Estimates only: a machine-learned model predicted what each named method would give, and no value below is a calculation or measurement. Some random noise has been added.

Our ML-estimated HSE06 estimate of the trap binding energy (last interstitial only, all species neutral, positive if trapped) for the Mg2V complex in diamond cubic Si (Fd-3m, cubic) after capturing a single Al interstitial is about 2.81 eV.
We report the ML-estimated HSE06 binding energy Eb (neutral pair from neutral constituents, positive if bound) for a vacancy of Si next to Ba on Si's site in diamond cubic Si (Fd-3m) as about 3.2 eV.
The predicted binding energy (positive if they attract) (between neutral defects) for Pt on Ge's site next to interstitial N in zinc-blende SiGe (F-43m, an ordered alloy), using ML-estimated HSE06, is about 1.05 eV.
The pairing energy for neutral pair from neutral constituents (energy cost of separating the pair) that ML-estimated HSE06 assigns to a pair made of Ca at a substitutional site and Sr at a substitutional site (CaSi–SrSi) in Si is 2.5 eV.
Evaluating the cluster binding energy (isolated neutral vacancy and dopants minus the neutral cluster) for the vacancy-dopant cluster Se2Be2V in silicon with ML-estimated HSE06 gives 8.7 eV.
[ML-estimated HSE06] The pairing energy (positive means attraction) for neutral defects for the Fe_Si–Ta_Si pair in elemental silicon-I is 2.82 eV.
The cluster binding energy (isolated neutral vacancy and dopants minus the neutral cluster) obtained with ML-estimated HSE06 for a vacancy whose nearest neighbours include two Ga and two Bi in diamond cubic Si (Fd-3m) is 6.2 eV.
The ML-estimated HSE06 functional places the binding energy of the added interstitial for the Mn interstitial held at a dopant-vacancy complex of composition S3V in diamond cubic Si (Fd-3m) (remark: all defects neutral) at 0.86 eV.
The ML-estimated HSE06 number for the trap binding energy (last interstitial only, all species neutral, positive if trapped) of a single Cu interstitial bound to a vacancy whose nearest neighbours include four P in Ge is 3.7 eV.
In the ML-estimated HSE06 description of the Ni–Mn complex (Ni_{Ge}–Mn_{i}) in zinc-blende SiGe (alloy in an ordered configuration), the pair binding energy for neutral pair from neutral constituents (isolated defects minus complex) is 1.9 eV.
ML-estimated HSE06 | a substitutional silicon atom neighboring a substitutional bismuth atom in α-germanium | binding energy (positive if they attract) (between neutral defects) | about 0.5 eV
